A (0001)-oriented surface of ScCo3Ta2 (R-3m) was studied in ML-r2SCAN, where its surface energy equals 2.40 J/m2.
the SrMoO4 (112) (scheelite structure)/RuAl (110) interface was studied in ML-r²SCAN+rVV10 with HSE06 band edges, where its n-type Schottky barrier height equals 0.99 eV.
Within ML-r2SCAN, AlMgNaB26C6N20 (P312) is found to have a heat of formation of -1.06 eV atom⁻¹.
Ba6PtZn5 (I4/mmm) was studied in ML-r2SCAN, where its plasma frequency equals 3.47 eV.
a stack with a mixed oxide of promethium (75%) and beryllium (25%) between amorphous SiO2 and amorphous HfO2 was studied in ML-r2SCAN (remark: a learned potential made the glass; this method failed a lab check; the HfO2 is largely crystalline), where its Vt shift equals -0.442 V.
Within ML-r2SCAN, Nb4MoZr3 (Amm2) is found to have a bulk resistivity at room temperature of 61 micro-ohm cm.
Zn3Ti6Zr4Ba3Si2N20 (Imm2) was studied in ML-r²SCAN and PBEsol+U, where its εs equals 43.7.
Within ML-r²SCAN+rVV10, Tb4SeS5 (Immm) is found to have a me* of 0.36 m₀.
The (211) surface of Ni8Ge (I4/mmm) was studied in ML-r2SCAN, where its electron work function equals 4.54 eV.
Within ML-HSE06, Ca7H12Br2 (P-6) is found to have a predicted E_gap of 4.84 eV.
Within ML-RPBE, a (211)-oriented surface of Lu5O6 (Im-3m) is found to have a N adsorption energy (RPBE) of -1.84 eV.
largely disordered Tl on a-HfSiO4 was studied in ML-r2SCAN (remark: a learned potential made the glass; this method failed a lab check), where its effective work function (EWF) equals 4.01 eV.
AlSb/InAs0.125P0.875 on InP(001) was studied in ML-HSE06 with spin–orbit coupling (remark: this method failed a lab check), where its VBO (AlSb − InAs0.125P0.875) equals 0.82 eV.
amorphous As97P3 oxide was studied in ML-r²SCAN with HSE06's shift (remark: a learned potential made the glass; this method failed a lab check), where its predicted optical band gap (Tauc) equals 4.28 eV.
Within ML-r²SCAN+U, InNi2Li2O5 (C2/m) is found to have a G-modulus of 73 GPa.
Within ML-r²SCAN+rVV10 with HSE06 band edges, a Ba4As2O (001) [I4/mmm]/ScTaO4 (110) [P2/c] stack is found to have a VBO (Ba4As2O − ScTaO4) of 4.02 eV.
Within ML-r²SCAN+rVV10, glassy germanium silicon lanthanum oxide (Si/(Ge+Si+La) = 0.22, La/(Ge+Si+La) = 0.03) (remark: a learned potential made the glass) is found to have a mass density of 3.45 g/cm3.
Within ML-r2SCAN, glassy SiAlON (23.1 at.% Si, 13 at.% Al, 60 at.% O and 3.8 at.% N) (remark: a learned potential made the glass) is found to have a predicted band gap including tail states of 4.16 eV.
CuHAsO4·H2O (P-1) was studied in ML-GW (G0W0 from r²SCAN), where its predicted E_gap equals 3.97 eV.
Within ML-r2SCAN, PdCo2GaIn6Zn2La18 (R-3) is found to have a G-modulus of 16.8 GPa.
Within ML-r²SCAN+rVV10 with HSE06 band edges, a ZrS3 (001) [P2_1/m]/SiS2 (010) [Ibam] stack is found to have a VBO (ZrS3 − SiS2) of 0.17 eV.
Within ML-r2SCAN, a dilute La solute in Zr (P6_3/mmc) is found to have an enthalpy of dissolution of the solute from its elemental form of 0.73 eV.
Within ML-r²SCAN with HSE06's shift, amorphous Ge27Se51S22 (remark: a learned potential made the glass; this method failed a lab check) is found to have a predicted optical band gap (Tauc) of 1.88 eV.
Within ML-r²SCAN+rVV10 with HSE06 band edges, a BAs (110) [F-43m]/CuAlO2 (11-20) [P6_3/mmc] stack is found to have a VBO (BAs − CuAlO2) of 1.36 eV.